Estimates, from a fitted model

TcO1.3S0.7 is characterized by a room-temperature ML-estimated polycrystalline shear modulus of 92 GPa.